Estimated by a model fitted to DFT

ML-predicted r2SCAN+rVV10 gives a film of rhombohedral LiPb(01-12) on triclinic HfZrO$_{4}$(101) [baddeleyite (-101)] (remark: this method failed a lab check: work of separation) an ideal work of separation (W$_{sep}$) of 1.3 J/m^2.

ML-predicted r2SCAN+rVV10 gives a film of cubic LaPd$_{3}$(111) on 6H SiC(0001)B (remark: this method failed a lab check: work of separation) an ideal work of separation (W$_{sep}$) of 4 J/m^2.

ML-predicted r2SCAN+rVV10 gives Fddd Ag2SO4(011) on Pnma LaGaO3(001) an ideal work of separation (W$_{sep}$) of 1.3 J/m^2.

ML-predicted r2SCAN+rVV10 predicts that a film of face-centered cubic Pt(111) on cubic CoAl(110) has an ideal work of separation (W$_{sep}$) of 4.5 J/m^2.

ML-predicted r2SCAN+rVV10 predicts that a film of tetragonal Hf$_{2}$Si(001) on cubic TiIr$_{3}$(110) has an ideal work of separation (W$_{sep}$) of 5.7 J/m^2.

ML-predicted r2SCAN+rVV10 predicts that a film of hexagonal MoP(10-10) on orthorhombic PbBr$_{2}$(100) (remark: this method failed a lab check: work of separation) has an ideal work of separation (W$_{sep}$) of 0.4 J/m^2.

ML-predicted r2SCAN+rVV10 gives the Au(001)/ZrSi(210) interface (remark: this method has passed no lab check, and failed one on pairs that react) a separation work of 2.7 J/m^2.

ML-predicted r2SCAN+rVV10 predicts that Pnma MoGe2(001) on R3m GeTe(11-20) (remark: this method failed a lab check: work of separation) has an ideal work of separation (W$_{sep}$) of 1.9 J/m^2.